Neither calculated nor measured, every value below is a machine-learned model's estimate of what the named method would find. Some random noise has been added.

As for a nearest-neighbor Fe_Si–Cu_i pair in zinc-blende Si0.5Ge0.5 (atomically ordered alloy), the binding energy (positive if they attract) (between neutral defects) with surrogate HSE comes out at about 2.1 eV.
The surrogate HSE functional places the binding energy (positive if they attract) (between neutral defects) for a nearest-neighbor Au_{Si}–Zr_{Si} pair in zinc-blende SiGe (alloy in an ordered configuration) at 0.8 eV.
Method: surrogate r²SCAN; property: work of separation after relaxation; structure: B-terminated ScB₂ (112̄1) coated with Sb (0001), with H at a coverage of 0.50 ML at the boundary (remark: not checked against measurements); value: 0.9 J/m².
For the Eb for neutral defects (positive means attraction) for Au on Ga's site next to interstitial vanadium in β-Ga2O3 (C2/m), the surrogate HSE value is about 5.4 eV.
Surrogate HSE | interstitial vanadium neighboring a Te atom occupying an O lattice site in quartz-type germanium dioxide | binding energy (positive if they attract) (between neutral defects) | -1.0 eV
